# Surrogate-model predictions for possibly hypothetical materials (not first-principles results)

[ML-r2SCAN with HSE06 band edges] rubidium magnesium fluoride (P6_3/mmc, #194), O_{F} defect (remark: further charges may be stable): transition level ε(+/0) measured from the VBM = 1.7 eV
[ML-r2SCAN with HSE06 band edges] rhodium diantimonide (P2_1/c, #14), Se_{Sb} defect (remark: further charges may be stable): transition level ε(+/0) measured from the VBM = 0.2 eV
[ML-DD-RSH-CAM] trirutile zinc tantalate, V_{O} defect (remark: further charges may be stable): transition level ε(+/0) measured from the VBM = 4.4 eV
[ML-r2SCAN+rVV10 with HSE06 band edges] BaAg2SnSe4 (I222), Br on Se's site (remark: further charges may be stable): transition level ε(+/0) measured from the VBM = 0.4 eV
[ML-DFT-HSE06] Zn4Cd8Te3Se6S3 (P-1, #2), Se_{Cd} defect (remark: further charges may be stable): transition level ε(+/0) measured from the VBM = 0.3 eV
[ML-r2SCAN with HSE06 band edges] Ta3V7O25 (P4/n, #85), S_{O} defect (remark: further charges may be stable): transition level ε(+/0) measured from the VBM = 2.1 eV
[ML-DFT-HSE06] C20H11N3 (P-1, #2), H_{i} defect (remark: further charges may be stable): transition level ε(+/0) measured from the VBM = 1.0 eV
[ML-r2SCAN+rVV10 with HSE06 band edges] Ba2CaP2 (Ibam, #72), Ho_{Ca} defect (remark: further charges may be stable; 4f levels left out): transition level ε(+/0) measured from the VBM = 1.5 eV
[ML-DFT-HSE06] copper niobium sulfide (P-43m, #215), Mg_{Cu} defect (remark: further charges may be stable): transition level ε(+/0) measured from the VBM = 1.8 eV
[ML-DD-RSH-CAM] Rb2At3Pb2Cl3 (R3c, #161), H_{i} defect (remark: further charges may be stable): transition level ε(+/0) measured from the VBM = 1.6 eV
[ML-DD-RSH-CAM] Ge(SeO3)2 (P21/c), Cl on O's site (remark: further charges may be stable): transition level ε(+/0) measured from the VBM = 3.9 eV
[ML-DFT-HSE06] Cu2CdSnSe2S2 (C2), V on Cd's site (remark: further charges may be stable): transition level ε(+/0) measured from the VBM = 0.6 eV
[ML-DFT-HSE06] ordered BeSi0.375Sn0.375Ge0.25As2 (I-4, #82), Sn_{Be} defect (remark: further charges may be stable): transition level ε(+/0) measured from the VBM = 1.3 eV
[ML-r2SCAN+rVV10 with HSE06 band edges] C6H4CsNO3 (P2_1/c, #14), S_{O} defect (remark: further charges may be stable): transition level ε(+/0) measured from the VBM = 0.6 eV
[ML-DFT-HSE06] KTaOCl4 (C2, #5), O_{i} defect (remark: further charges may be stable): transition level ε(+/0) measured from the VBM = 1.3 eV
[ML-DD-RSH-CAM] LaLuNiAs2 (P21/c), As vacancy (remark: further charges may be stable): transition level ε(+/0) measured from the VBM = 0.3 eV
[ML-r2SCAN with HSE06 band edges] In6TeO12 (R-3, #148), Cl_{O} defect (remark: further charges may be stable): transition level ε(+/0) measured from the VBM = 2.9 eV
[ML-DFT-r2SCAN] zinc-blende boron nitride, O_{N} defect (remark: further charges may be stable): transition level ε(+/0) measured from the VBM = 5.3 eV
[ML-DD-RSH-CAM] Au3ScO6 (P-1), F on O's site (remark: further charges may be stable): transition level ε(+/0) measured from the VBM = 1.9 eV
[ML-DFT-HSE06] Zn2GaO2N (Cmc2_1, #36), S_{N} defect (remark: further charges may be stable): transition level ε(+/0) measured from the VBM = 2.7 eV
[ML-DFT-HSE06] magnesium silicon arsenide (I-42d, #122), P_{Si} defect (remark: further charges may be stable): transition level ε(+/0) measured from the VBM = 1.5 eV
[ML-DFT-HSE06] CdZnSe2 (I-42d), Al on Zn's site (remark: further charges may be stable): transition level ε(+/0) measured from the VBM = 1.9 eV
[ML-DD-RSH-CAM] Ga2Sn2O5 (P2_1/c, #14), O_{Sn} defect (remark: further charges may be stable): transition level ε(+/0) measured from the VBM = 0.8 eV
[ML-r2SCAN+rVV10 with HSE06 band edges] Cu2CdGeTe3S (Cm, #8), In_{Cd} defect (remark: further charges may be stable): transition level ε(+/0) measured from the VBM = 0.7 eV
[ML-r2SCAN with HSE06 band edges] scandium arsenate (I4_1/a, #88), As_{Sc} defect (remark: further charges may be stable): transition level ε(+/0) measured from the VBM = 1.5 eV
[ML-DFT-HSE06] Sr3Y2P4 (Cmcm, #63), P_{i} defect (remark: further charges may be stable): transition level ε(+/0) measured from the VBM = 0.4 eV
[ML-r2SCAN+rVV10 with HSE06 band edges] GaScSb2 (P-4m2), interstitial Sc (remark: further charges may be stable): transition level ε(+/0) measured from the VBM = 0.9 eV
[ML-r2SCAN with HSE06 band edges] zinc chromate (Cmcm, #63), Cr_{Zn} defect (remark: further charges may be stable): transition level ε(+/0) measured from the VBM = 2.7 eV
[ML-DD-RSH-CAM] Ba2SrAs4 (Fdd2, #43), Se_{As} defect (remark: further charges may be stable): transition level ε(+/0) measured from the VBM = 0.6 eV
[ML-r2SCAN+rVV10 with HSE06 band edges] LiInSe2 (I-42d), interstitial In (remark: further charges may be stable): transition level ε(+/0) measured from the VBM = 2.4 eV
[ML-DD-RSH-CAM] C15H13FN2O2S (P-1), S vacancy (remark: further charges may be stable): transition level ε(+/0) measured from the VBM = 0.8 eV
[ML-DFT-HSE06] AgBi2P2OsSe7 (Pnma), Ho on Se's site (remark: further charges may be stable; 4f levels left out): transition level ε(+/0) measured from the VBM = 0.8 eV